Approximate values from a learned model for known or invented materials (not simulated directly)

formula & space group & theory & estimated bandgap [eV] \\
\hline
Ba6Si2Te3O19 & Cmc21 & ML-DD-RSH-CAM with spin-orbit coupling & 6.1 \\